# ML estimates

When the interface of β-AlGaO₃ with β-Al₀.₇₅In₀.₅Ga₀.₇₅O₃, (−201) orientation, at the in-plane lattice constant of β-Al₁.₂₅Ga₀.₇₅O₃ is calculated with an ML model of a dielectric-dependent hybrid + SOC (remark: this method failed a lab check), the valence band offset ΔEv (positive if lower in β-Al₀.₇₅In₀.₅Ga₀.₇₅O₃) is -0.6 eV. When TaBe15V8IrAu8 (Fm-3m) is calculated with ML-r2SCAN, quasi-harmonic to first order, the average linear CTE at 300 K (r2SCAN) is 9 10⁻⁶/K. When the interface between TiN(001) and SiC(10−10) (4H structure) is calculated with ML-r2SCAN+rVV10 (remark: this method failed a lab check), the work of separation W_sep is 2.1 J m-2. When Ni incorporated on the Al sublattice in triclinic Ba₃Al₄O₉ (P-1, #2) (in the growth environment that most promotes this defect) is calculated with ML-r2SCAN with HSE06 band edges (remark: further charges may be stable), the formation energy with the Fermi level at midgap is 0.8 eV. When ScIn5S9 (P63cm) is calculated with ML-r2SCAN meta-GGA, the r2SCAN electronic dielectric constant is 7.2. We ran ML-r2SCAN with HSE06 band edges on interstitial Al in AlAsO4 (P3121) (remark: further charges may be stable) and found that its acceptor level (-1/0) above Ev is 5.0 eV. When Sr₃Y₂Ge₃O₁₂ garnet(310) is calculated with ML-r2SCAN meta-GGA, the valence band maximum below the vacuum level is 5.1 eV. When Sm2Ga2S (R-3m) is calculated with ML-r2SCAN meta-GGA (remark: 4f levels left out), the estimated band gap is 0.0 eV. When the interface of AlSb with In₀.₇₅Al₀.₂₅As, (001) orientation, at the in-plane lattice constant of InP is calculated with ML-HSE06 + SOC (remark: this method failed a lab check), the valence band offset ΔEv (positive if lower in In₀.₇₅Al₀.₂₅As) is 0.5 eV. We ran ML-r2SCAN+rVV10 on melt-quenched amorphous Ge₁₃Sb₄₅Sn₆Se₃₆ (remark: a learned potential made the glass) and found that its elastic modulus (E) is 28 GPa. When a dilute Sr dopant in fcc platinum is calculated with ML-r2SCAN meta-GGA, the enthalpy of dissolution of the solute from its elemental form is -0.4 eV. When In2BrCl3F2 (Immm) is calculated with ML-r2SCAN+rVV10, the rigidity modulus is 14 GPa. We ran ML-r2SCAN meta-GGA on tetragonal LaIr₄Ge₆ (I-42m, #121) and found that its bulk modulus is 160 GPa. We ran ML-r2SCAN meta-GGA on tetragonal Rh₆Au₇Ge₂Si₃ (P4/mmm, #123) and found that its estimated band gap is 0.0 eV. When Al incorporated on the Mg sublattice in monoclinic Mg₂CdTe₃ (Cc, #9) is calculated with ML-r2SCAN+rVV10 with HSE06 band edges (remark: further charges may be stable), the donor level (0/+1) above Ev is 2.6 eV. We ran ML-HSE06 hybrid DFT on triclinic C₁₀H₆INO₂ (P-1, #2) and found that its estimated band gap is 3.0 eV.